Learned estimates of DFT results for possibly hypothetical materials (not calculations):

HgCd3S4 (Pmn21), In on Cd's site, in the growth that favours it most by ML-r2SCAN+rVV10 with HSE06 band edges (remark: further charges may be stable) → formation energy with the Fermi level at midgap -0.4 eV
GeI₂ (R3̄m), H in an interstitial position by an ML model of the study of a defect (r2SCAN+rVV10, against HSE06's band edges) (remark: further charges may be stable) → defect formation energy (DFE) with EF at the center of the band gap, under defect-favoring growth conditions 1.7 eV
MgB₂C₂ (Cmce), P-on-B substitution, at the chemical potential limit most favorable to the defect by ML-r2SCAN with HSE06 band edges (remark: further charges may be stable) → formation energy with the Fermi level at midgap 2.3 eV
B₂ZnGaSe₂O₂ (C2), Au-on-B substitution by an ML model of the study of a defect (r2SCAN, against HSE06's band edges) (remark: further charges may be stable) → defect formation energy (DFE) with EF at the center of the band gap, under defect-favoring growth conditions 3.0 eV
Pb₂ZrTiO₆ (P4mm), Ga-on-Ti substitution, at the chemical potential limit most favorable to the defect by ML-r2SCAN with HSE06 band edges (remark: further charges may be stable) → formation energy with the Fermi level at midgap -0.1 eV
Tl₃BSe₃ (P2₁/m), H in an interstitial position, at the chemical potential limit most favorable to the defect by ML-r2SCAN+rVV10 with HSE06 band edges (remark: further charges may be stable) → formation energy with the Fermi level at midgap 1.2 eV
Cd₃Se₂S (Cc), Mo-on-Cd substitution, at the chemical potential limit most favorable to the defect by ML-r2SCAN+rVV10 with HSE06 band edges (remark: further charges may be stable) → formation energy with the Fermi level at midgap 2.0 eV
TlNbF6 (Fm-3m), Gd on Nb's site, in the growth that favours it most by ML-r2SCAN with HSE06 band edges (remark: further charges may be stable) → formation energy with the Fermi level at midgap 1.3 eV